Estimates, from a fitted model

Columns: ML-estimated highest Γ-point phonon frequency [cm-1]; ML-estimated bulk modulus [GPa]; ML-estimated melting point [K]; ML-estimated enthalpy of formation ΔH_f [eV/atom]; ML-estimated linear thermal expansion coefficient [ppm/K]
Be2TlCl5: 602 15.7 590 -1.57 27
Sm7O12: 560 155 2600 -3.71 10
CoSeS4: 466 29.9 740 -0.25 16
Rb3Ga3H30N14: 3435 21.4 610 -0.35 23
Al4Ru2O9: 830 212 1800 -2.59 6.5
Ba2CoSO6: 1049 76 1500 -2.42 14
CoC: 836 267 1600 0.11 9
Rb2Eu3Co3H2S11: 771 35.9 1100 -1.22 18
Pr2S2O5: 874 93 1500 -2.72 14
cubic LiBr0.88Cl0.12 (#225): 205 27.5 800 -1.85 49
V2IrSe0.35S6.65: 430 51 1200 -0.75 13
Mg2AsPO7: 1207 109 1500 -2.54 6.8
CdH5C2Cl: 2934 14.1 410 -0.24 27
Cs2LiFeF6: 545 34.2 910 -2.95 26
Li3SbS4 (Pmn21): 444 30.8 970 -0.99 15
SCl2O4: 1269 10.7 260 -0.57 38
Ca3Al3Ge5F7: 472 61 1100 -2.23 16
hexagonal CsNbTi3O9 (#188): 943 99 1800 -3.08 5.5
Cr2Ta2SeO10: 957 97 1800 -2.38 5.0
Cs2Si2Pt: 659 29.1 1100 -0.39 24
Zr4WBrN7: 850 148 2200 -1.46 7.5
Ba2As1.6P0.4O7: 1008 61 1500 -2.56 13
Cu4Cl2O3: 643 51 1100 -0.80 13
tetragonal CsLa(MoO4)2 (#88): 914 56 1500 -2.55 13
SrNbSe3: 259 56 1500 -1.45 14
Ag6VF8: 476 65 870 -1.59 20
Cs2PbBr2.79F3.21: 398 12.8 660 -1.97 36
FeCo2S4: 388 101 1400 -0.54 11
Hf0.994Zr0.006GeO4: 807 247 2000 -2.94 4.8
hexagonal Ba0.9Mg0.1RbAs (#189): 203 23.9 1100 -0.89 22
K2LiMn(CN)6: 2117 23.6 660 -0.21 21
Rb6Pt3AuSeCl25: 387 13.6 580 -1.12 35